Properties predicted by machine learning for real and hypothetical materials:

formula & space group & system & method & remark & result \\
\hline
PrB2C2 & P4/mbm & (001) surface & ML-RPBE & - & DFT-RPBE CO adsorption energy -1.68 eV \\
orthorhombic Au$_{2}$AlSn$_{2}$ & Cmc2$_{1}$ & (100) slab & ML-r2SCAN meta-GGA & - & surface energy per unit area 0.58 J m⁻² \\
monoclinic Ag$_{2}$TiF$_{8}$ & C2/m & - & ML-r2SCAN meta-GGA & - & m$_{h}$* 2.69 mₑ \\
amorphous As34Ge20Ga9Te37 & - & - & ML-r²SCAN+D3 & a learned potential made the glass & estimated bandgap without tail states 1.11 eV \\
cubic Y$_{2}$Sc$_{3}$Co$_{10}$Si$_{6}$Ge$_{4}$ & F$\bar{4}$3m & - & ML-DFT (PBEsol) & - & bulk resistivity at room temperature 63 micro-ohm cm \\
TlNbS4 & P63/mmc & - & ML-r²SCAN+rVV10 & - & formation enthalpy -0.58 eV atom⁻¹ \\
monolayer MoTe$_{2}$/Bi(0001) & - & - & ML-r²SCAN+rVV10 & - & W$_{ad}$ (unrelaxed) 0.30 J m⁻² \\
orthorhombic CaCr$_{5}$BiO$_{14}$ & Pmmm & neutral O vacancy defect, O-rich growth conditions & ML-r2SCAN meta-GGA & - & energy of formation 1.75 eV \\
glassy Ge$_{38}$Si$_{27}$Te$_{5}$Se$_{30}$ & - & - & ML-HSE06 hybrid DFT & a learned potential made the glass & estimated bandgap without tail states 1.71 eV \\
rhombohedral Y$_{4}$AgSe$_{3}$ & R$\bar{3}$m & - & ML-r²SCAN+rVV10 & - & formation enthalpy -1.56 eV atom⁻¹ \\
hexagonal La$_{5}$Si$_{3}$C & P6$_{3}$/mcm & - & ML-r2SCAN meta-GGA & - & bulk resistivity at room temperature 329 micro-ohm cm \\
GeTiO4 & P23 & (211) surface, from the bulk band edges & ML-HSE06 hybrid DFT & - & valence band maximum below the vacuum level 9.60 eV \\
rhombohedral Ni$_{3}$WO$_{6}$ & R$\bar{3}$ & neutral O vacancy defect, O-rich growth conditions & ML-r²SCAN+U & - & energy of formation 4.68 eV \\
orthorhombic Cu$_{2}$SiS$_{3}$ & Cmc2$_{1}$ & Mg-for-Cu substitution, at the allowed chemical potentials that minimize its formation energy & ML-r²SCAN with HSE06 band edges & further charges may be stable & ΔH$_{f}$ (E$_{F}$ = E$_{VBM}$ + E$_{g}$/2) 1.20 eV \\
glassy (Ga$_{2}$O$_{3}$)$_{0.73}$(Al$_{2}$O$_{3}$)$_{0.27}$ & - & - & ML-r²SCAN+rVV10 & a learned potential made the glass & density (d) 4.72 g/cm³ \\
hexagonal perovskite Ba$_{5}$Nb$_{4}$O$_{15}$(0001)/ferroelectric orthorhombic HfO$_{2}$(100) & - & - & ML-r²SCAN+rVV10 & this method failed a lab check & work of separation (WoS) 0.91 J m⁻² \\
tetragonal Ti$_{16}$Nb$_{7}$MoPd$_{8}$ & P4/mmm & - & ML-r²SCAN+rVV10 & - & bulk modulus K 162 GPa \\
triclinic PdC$_{4}$O$_{4}$F$_{6}$ & P$\bar{1}$ & - & ML-r²SCAN+U+rVV10 & without LO-TO splitting & highest phonon wavenumber at q = 0 (without LO–TO splitting) 1591 cm-1 \\
triclinic AgMgGe$_{22}$O$_{46}$ & P$\bar{1}$ & - & ML-r2SCAN meta-GGA & - & static dielectric constant ε$_{0}$ 16.4 \\
La4Ta3Zn2Ge8Pt8 & Amm2 & - & ML-r2SCAN meta-GGA & - & bulk modulus K 140 GPa \\
monoclinic Fr$_{2}$SnAt$_{3}$I$_{9}$ & C2/m & - & ML-r²SCAN+rVV10 & - & bulk modulus K 11.8 GPa \\
amorphous Ge27Se5Te68 & - & - & an ML model of a learned potential & - & mass per unit volume 5.25 g/cm³ \\
rhombohedral ordered AuSn$_{0.5}$Ge$_{0.5}$ & R$\bar{3}$ & - & ML-r2SCAN meta-GGA & - & shear modulus μ 18.5 GPa \\
Na4PbO4 & P-1 & Cl on O's site & ML-r²SCAN with HSE06 band edges & further charges may be stable & E(0/+) - E$_{VBM}$ 2.38 eV \\